HfCoAs (space group F-43m), Hf and Co on each other's sites, charge: 0; ML-DFT (r2SCAN); formation energy of a close antisite pair: 5.13 eV
Ti2Ru (space group I4/mmm), (211) surface; ML-DFT (r2SCAN); E_vac − EF: 3.72 eV